{"formula": "VN(100) contact to ML GaS", "xc": "ML-r²SCAN+rVV10 with HSE06 band edges", "remark": "this method failed a lab check", "Ec − EF at the interface [eV]": 0.40}
{"formula": "AlGaAs2(100) [zincblende (110)]/CoCr2O4(100) heterojunction", "xc": "ML-r²SCAN+rVV10 with HSE06 band edges", "valence band lineup (film measured from the substrate) [eV]": 1.50}
{"formula": "NbAsO5 (niobium oxide arsenate)", "sg": "No. 84", "xc": "ML-r2SCAN", "r2SCAN high-frequency relative permittivity": 4.16}
{"formula": "Ca4LaAl11PtO23", "sg": "No. 35", "xc": "ML-r2SCAN", "hole eff. mass [m_e]": 14.5}